A machine-learned model estimated all of the following values to approximate the stated functional; they are not calculations or measurements. Some random noise has been added.

Using estimated r²SCAN, we find that the interfacial segregation energy (energy at the preferred interface site, taking the semiconductor interior as zero) for interstitial boron at the Zr5Si3/Si (111) interface (remark: an idealized interface) is -6.0 eV.
Within estimated r2SCAN+rVV10, the work of separation (relaxed, with the impurity staying on whichever surface gives the lower energy) for Mo2C (111) coated with TiN (001), with 4.8e14 boron atoms per square centimetre at the boundary (remark: this method has passed no lab check, and failed one on pairs that react) comes to 2.60 J m-2.
In the estimated HSE description of the bromine-lanthanum pair (Br_O–La_In) in InGaZnO4 (P2/m, an ordered alloy), the E_bind (energy released on pairing) for neutral pair from neutral constituents is 0.19 eV.
Estimated r²SCAN puts the film-substrate work of separation (including relaxation, with the impurity remaining on the surface where it is more stable) for an overlayer of TiN (001) on rock salt-structured TaN (001) with 9.1 atoms of chlorine per square nanometre at the buried interface (remark: not checked against measurements) at 0.79 J m-2.
Using estimated r²SCAN, we find that the interface segregation energy (lowest-energy interface site minus semiconductor bulk site) for one scandium atom in an interstitial position at the plane of contact between Nb and Si (110) (remark: an idealized interface) is -2.2 eV.
In the estimated r²SCAN description of a single zirconium interstitial at an interface site in the Nb3In/Si (111) stack (remark: an idealized interface), the interfacial segregation energy (energy at the preferred interface site, taking the semiconductor interior as zero) is -3.0 eV.
